These calculated values have been blurred a little, so none is exact

approximate HSE06 gives a nearest-neighbor pair of Nb at a Hf site and Mg on the Hf site in monoclinic HfO2 (remark: the host may rearrange around Mg_Hf–Nb_Hf(+1)) a binding energy (positive if they attract) (Mg_Hf(0) + Nb_Hf(+1) → Mg_Hf–Nb_Hf(+1)) of 0.27 eV.